Properties predicted by machine learning for materials that may not exist.

We ran ML-r²SCAN on Ti2Ir2Mo [C2/c] and found that its imaginary part of the dielectric constant due to interband transitions at 1.5 eV is 35.
When MnBC5O5Br2 [Fdd2] is calculated with ML-r²SCAN+U+rVV10, the electron effective mass along the c axis is 8 m_0.
When K4Rb2V3O3F15 [P-1] is calculated with ML-r²SCAN shifted to the HSE06 gap, the estimated absorption edge offset above Eg is 0.05 eV.
We ran ML-HSE on the (110) surface of Li3Ba2TaN4 [C2/c] (from the bulk band edges) and found that its conduction band minimum below the vacuum level is -0.4 eV.